# Neural-network predictions (not simulated directly)

With ML-r2SCAN+rVV10, we obtain for FrFe2Cl7 [C2/m] a hole effective mass m_p* of 6 m₀.
Calculations on RaMg2As2 [P-3m1] with ML-r2SCAN yield an incompressibility of 47 GPa.
With ML-r2SCAN on a learned potential's paths, we obtain for V_Ca migration in Sr2CaWN4 [Fddd] (ion charge: 2, path: the easiest) a migration energy barrier of 2.4 eV.
Calculations on a GaAs0.625P0.375/Ge heterostructure on a (001) In0.0625Al0.9375P substrate with ML-HSE06 + spin-orbit coupling (remark: this method failed a lab check) yield an E_v(GaAs0.625P0.375) - E_v(Ge) of -0.9 eV.
Calculations on C2Tl2N(0001) [P63/mmc] with ML-r2SCAN yield an electron work function of 3.7 eV.
With ML-r2SCAN+rVV10, we obtain for bilayer NbCoTe2 (remark: this method failed a lab check) an interlayer separation energy of 0.37 J/m^2.
Calculations on Ca5P2(110) [C2/c] with ML-r2SCAN yield a γ_surf of 0.6 J/m^2.
With ML-r2SCAN, we obtain for BaIr3Al4 [P4/mmm] a plasma frequency of 4.2 eV.